Surrogate-model predictions

ML-estimated HSE06 predicts that a complex of boron substituting for silicon and zinc at a carbon site in 4H-SiC has a binding energy for B_Si(-1) + Zn_C(+1) → B_Si–Zn_C(0) of 2.06 eV.
surrogate HSE06 predicts that the 1NN complex of Li at an interstitial site with the Mo-on-Al substitution in corundum (Al2O3) has a binding energy (attraction positive) for Mo_Al(+3) + Li_i(+1) → Mo_Al–Li_i(+4) of -1.07 eV.
estimated HSE06 gives Sn substituting for Hf next to interstitial N in monoclinic HfO2 a defect-pair binding energy for Sn_Hf(0) + N_i(-3) → Sn_Hf–N_i(-3) of 0.41 eV.
surrogate HSE06 predicts that substitutional S on the Si sublattice next to interstitial Li in diamond cubic Si (Fd-3m) (remark: shallow levels aren't counted) has a thermodynamic +2/+1 level above the valence band of 0.06 eV.